Estimates for ideal, clean interfaces

ML-predicted r2SCAN+rVV10 gives P4132 Nb3Al2C(100) on Fm-3m TaC(100) a work of separation of 3.18 J/m². ML-predicted r2SCAN+rVV10 gives cubic NiMnSb(111)/rhombohedral Al2O3(0001) (remark: this method failed a lab check: work of separation) a work of separation of 1.94 J/m². ML-predicted r2SCAN+rVV10 gives cubic ScB12(100)/orthorhombic RuB2(110) a work of separation of 3.33 J/m². ML-predicted r2SCAN+rVV10 predicts that cubic Nb3Au(111)/orthorhombic Cu3PSe4(010) (remark: this method failed a lab check: work of separation) has a work of separation of 3.15 J/m². ML-predicted r2SCAN+rVV10 gives cubic ZnSe(111)B/tetragonal CaGeN2(110) a work of separation of 1.07 J/m². ML-predicted r2SCAN+rVV10 gives the NiGe(011)–Ag(001) interface (remark: this method has passed no lab check, and failed one on pairs that react) a work of separation of 1.96 J/m². ML-predicted r2SCAN+rVV10 predicts that Fm-3m Co(111) on Ccce AuSn4(010) has a work of separation of 2.59 J/m². ML-predicted r2SCAN+rVV10 predicts that P6222 NbSi2(10-10) on Imma Ca3GeO(121) (remark: this method failed a lab check: work of separation) has a work of separation of 2.07 J/m². ML-predicted r2SCAN+rVV10 gives P63/mmc Cr2AlC(10-10) on Fm-3m Co2MnGe(110) a work of separation of 2.77 J/m². ML-predicted r2SCAN+rVV10 predicts that the HfSiO4(100)–CoAl(110) interface (remark: this method failed a lab check: a work of adhesion's change between two substrates) has a work of separation of 0.92 J/m². ML-predicted r2SCAN+rVV10 predicts that hexagonal WC(10-10)/cubic BaMoO3(100) has a work of separation of 3.22 J/m². ML-predicted r2SCAN+rVV10 gives cubic Ir(100)/cubic ErSb(100) a work of separation of 3.35 J/m². ML-predicted r2SCAN+rVV10 predicts that tetragonal FePt(001)/orthorhombic NiGe(101) has a work of separation of 3.97 J/m². ML-predicted r2SCAN+rVV10 gives cubic CoGa(110)/monoclinic MgV2O6(001) (remark: this method failed a lab check: work of separation) a work of separation of 0.84 J/m². ML-predicted r2SCAN+rVV10 predicts that cubic Fe(110)/monoclinic As2Se3(010) (remark: this method failed a lab check: work of separation) has a work of separation of 2.12 J/m². ML-predicted r2SCAN+rVV10 predicts that P63/mmc InSe(0001) on P63mc CuI(10-10) has a work of separation of 0.29 J/m².